Predictions of a model fitted to DFT for real and hypothetical materials (not first-principles results)

La12Sc6Ge6Ru3Se14S28 [P-1, No. 2] by ML-DFT (r2SCAN) → CBM effective mass 2.53 m_0